Properties predicted by machine learning for possibly hypothetical materials (not simulated directly).

Formula & Space group & Theory & Remark & Predicted energy gap [eV] \\
\hline
Al$_4$C$_3$O$_3$Sc$_2$ & P2$_1$3, cubic & ML-HSE06 & - & 2.39 \\
Er$_9$Ga$_7$SnTi$_4$ & I4/mmm, tetragonal & ML-HSE06 & 4f levels left out & 0.00 \\
Cu2GeF6 & P42/mnm & ML-HSE06 & - & 1.71 \\
K4Hg2PoSe & I41/amd & ML-HSE06 & - & 2.06 \\
C12H12ClNO3 & R3 & ML-HSE06 & - & 4.45 \\
O$_{14}$Rb$_2$Te$_2$U$_3$ & P$\bar{1}$, triclinic & ML-HSE06 & - & 3.87 \\
CrPS3 & P63/mmc & ML-HSE06 & - & 0.93 \\
O$_{11}$Sc$_2$Si$_4$ & P$\bar{1}$, triclinic & ML-HSE06 & - & 6.51 \\
As$_2$Si & Pa$\bar{3}$, cubic & ML-HSE06 & - & 0.00 \\
AsCuSeTe & Pnma, orthorhombic & ML-HSE06 & - & 0.79 \\
La3Al2WN7 & I-42m & ML-HSE06 & - & 2.64 \\
In$_3$IrO$_6$ & R$\bar{3}$, rhombohedral & an ML model of an optimally tuned hybrid with spin-orbit coupling & - & 1.71 \\
Ti2(AsO4)3 & R-3c & ML-HSE06 & - & 0.00 \\
As$_{24}$Cd$_{11}$Re & P2, monoclinic & ML-HSE06 & - & 0.47 \\
Ba5LaYSc(BO3)6 & P1 & ML-HSE06 & - & 1.05 \\
Ca$_3$O$_{40}$Ti$_{20}$ & C2/m, monoclinic & ML-HSE06 & - & 1.00 \\